Estimates for ideal, clean interfaces

When Pm-3m ZrIr3(100) on I4/mmm VNi3(001) is calculated with ML-r²SCAN+rVV10, the work of separation is 6.21 J m⁻².
We ran ML-r²SCAN+rVV10 on P63mc KSnAs(10-10) on P4/nmm PbClF(001) and found that its work of separation is 0.37 J m⁻².